{"compound": "CaGa4Mg6Sr", "space_group": "Imm2, orthorhombic", "method": "ML-DFT (r2SCAN)", "plasma energy in r2SCAN [eV]": 3.90}
{"compound": "ScPtHg2", "space_group": "Pnma", "method": "ML-DFT (r2SCAN)", "plasma energy in r2SCAN [eV]": 3.28}
{"compound": "IrScZn2", "space_group": "I4/mmm, tetragonal", "method": "ML-DFT (r2SCAN)", "plasma frequency [eV]": 4.78}
{"compound": "Ag3Pt7Sn2", "space_group": "P2/m, monoclinic", "method": "ML-DFT (r2SCAN)", "plasma frequency [eV]": 4.84}
{"compound": "Al2Ni9Se", "space_group": "P4/mmm", "method": "ML-DFT (r2SCAN)", "plasma frequency [eV]": 2.17}
{"compound": "CoMnTa4", "space_group": "P4/mcc, tetragonal", "method": "ML-DFT (r2SCAN)", "plasma frequency [eV]": 2.52}
{"compound": "Ti3CoNb2", "space_group": "P4/mmm", "method": "ML-DFT (r2SCAN)", "plasma frequency [eV]": 4.24}
{"compound": "Ni12TaTi3", "space_group": "Cc, monoclinic", "method": "ML-DFT (r2SCAN)", "plasma frequency [eV]": 2.35}
{"compound": "InNiTi", "space_group": "Cmcm, orthorhombic", "method": "ML-DFT (r2SCAN)", "plasma frequency [eV]": 3.10}
{"compound": "GaIn2Mg8", "space_group": "Immm, orthorhombic", "method": "ML-DFT (r2SCAN)", "plasma frequency [eV]": 5.42}
{"compound": "Mn6PdRu", "space_group": "P6/mmm, hexagonal", "method": "ML-DFT (r2SCAN)", "plasma frequency [eV]": 2.94}
{"compound": "Ir4PoSc5W2", "space_group": "C2, monoclinic", "method": "ML-DFT (r2SCAN)", "plasma frequency [eV]": 2.16}
{"compound": "Co2FePd6Sc16Ti2", "space_group": "P-1, triclinic", "method": "ML-DFT (r2SCAN)", "plasma frequency [eV]": 1.56}
{"compound": "Mg4Zn3Sn2As2Pt7", "space_group": "P4mm", "method": "ML-DFT (r2SCAN)", "plasma frequency [eV]": 4.59}
{"compound": "Cr2Ga2Pd9Zn2", "space_group": "Pmmm, orthorhombic", "method": "ML-DFT (r2SCAN)", "plasma frequency [eV]": 2.73}
{"compound": "Ca8MgPt2", "space_group": "Cm", "method": "ML-DFT (r2SCAN)", "plasma frequency [eV]": 2.42}